Machine-learning estimates, not calculations

At the ML-predicted r2SCAN level, mobile interstitial P, q = +3 in hexagonal La2O3 shows a migration barrier of 1.43 eV.
According to surrogate r2SCAN, La_N + V_N complex in ZrN (space group Fm-3m) (rock-salt) has a diffusion barrier of 3.71 eV.
At the ML-r2SCAN level, the +4 state of Ge atom at an interstitial site in LiTaO3 (space group R3c) (rhombohedral) shows a kinetic barrier to long-range diffusion of 2.51 eV.
According to ML-estimated HSE06, interstitial Au diffusion in AlAs (space group F-43m) (zinc-blende, charge +1) has a diffusion barrier of 0.48 eV.
At the ML-predicted r2SCAN level, interstitially diffusing I [-1] in bulk 2H-WSe2 shows a migration barrier of 1.2 eV.
According to ML-estimated HSE06, Ca on interstitial sites in the +2 charge state in Y3Al5O12 (space group Ia-3d) (garnet) has a long-range migration barrier of 0.87 eV.
At the surrogate r2SCAN level, Y_Hf–V_Hf pair in charge state -5 in polar orthorhombic HfO2 shows a migration energy of 2.87 eV.
At the surrogate HSE06 level, the +2 state of Fe interstitial in rutile TiO2 shows a long-range migration barrier of 1.44 eV.
At the surrogate r2SCAN level, W_C bound to a nearest-neighbour C vacancy in rock-salt TiC shows a rate-limiting migration barrier of 4.64 eV.
According to ML-r2SCAN, Mo interstitial with charge +3 in Ga2O3 (β-phase) has a migration barrier of 1.47 eV.
According to ML-estimated HSE06, substitutional Nb on the Si sublattice diffusing with a Si vacancy in charge state +3 in SiC (4H) has a diffusion barrier of 5.72 eV.
According to ML-predicted HSE06, W atom at an interstitial site carrying total charge +6 in ZnSe (zinc-blende) has a migration barrier of 2.15 eV.